Estimated by a model fitted to DFT

## m-HfO2, interstitial Fe beside substitutional W on the Hf sublattice
estimated HSE06 results
remark: shallow levels aren't counted
transition level above valence band (+2/+1): 3.2 eV

## 3C-SiC, P-on-Si substitution and Cl at a site normally held by C on neighbouring sites
ML-HSE06 results
remark: shallow levels aren't counted
position of the +1/0 level above the VBM: 2.14 eV

## sapphire (Al2O3), single Al vacancy as a nearest neighbour of an interstitial O atom
ML-HSE06 results
remark: shallow levels aren't counted
ε(+1/0) referenced to the valence band edge: 1.24 eV